Surrogate-model predictions (not calculations):

compound  symmetry  theory  elastic constant C11 [GPa]
LaPd5Ga7  Imm2  ML-r²SCAN  196
Mg4Bi2O9  No. 165  ML-r²SCAN  256
Y3Au2C6  No. 176  ML-r²SCAN  191
MgCuGaAl  No. 47  ML-r²SCAN  128
Ba2H3Al6  P-6m2  ML-r²SCAN  92
Zr4IrRu3  No. 6  ML-r²SCAN  265
Sr5MgTe2RuO13  No. 164  ML-r²SCAN  227
Hf3FePd2  No. 155  ML-r²SCAN  214
Ta6MoMn5  Cmmm  ML-r²SCAN  466
MgCrFe2B4  Pmmm  ML-r²SCAN  395
SrMnOS  No. 36  ML-r²SCAN  110
La2Mg3Ag  No. 25  ML-r²SCAN  64
TmNiCu2Al4  P4/mmm  ML-r²SCAN  209
Sr2Ag4In3Zn  P4mm  ML-r²SCAN  73
ZrTi2Al2  No. 127  ML-r²SCAN  208
PbTiO4  No. 109  ML-r²SCAN  389